At the ML-DFT (r2SCAN) level, orthorhombic ScPdZn₂ (Cmcm) shows an interband ε2 (0.5 eV) of 77.
At the ML-DFT (r2SCAN) level, ZrCoSn (P-62m) shows an interband ε2 (0.5 eV) of 12.0.
At the ML-DFT (r2SCAN) level, monoclinic Ba₂NiAl₃ (Cm) shows an interband ε2 (0.5 eV) of 51.
At the ML-DFT (r2SCAN) level, Y2Zn (I4/mmm) shows an interband ε2 (0.5 eV) of 42.8.
According to ML-r²SCAN+rVV10, monoclinic Y₆BAs₂Te₃ (C2/m) has an interband ε2 (0.5 eV) of 2.16.
According to ML-DFT (r2SCAN), hexagonal Pd₆Ge₂Si (P-62m) has an interband ε2 (0.5 eV) of 24.1.
At the ML-DFT (r2SCAN) level, cubic LaCu₂ (Fd-3m) shows an interband ε2 (0.5 eV) of 75.
At the ML-DFT (r2SCAN) level, orthorhombic V₆OsGe (Amm2) shows an interband ε2 (0.5 eV) of 97.
According to ML-DFT (r2SCAN), orthorhombic Y₆PdAu₅ (Cmmm) has an interband ε2 (0.5 eV) of 80.
According to ML-DFT (r2SCAN), tetragonal Sr₂MgAl₃Bi₄ (P-4m2) has an interband ε2 (0.5 eV) of 20.1.
At the ML-DFT (r2SCAN) level, HfZrSi7Pd (Cmcm) shows an interband ε2 (0.5 eV) of 58.
According to ML-r²SCAN+rVV10, cubic TeHf₂Bi (Fm-3m) has an interband ε2 (0.5 eV) of 31.4.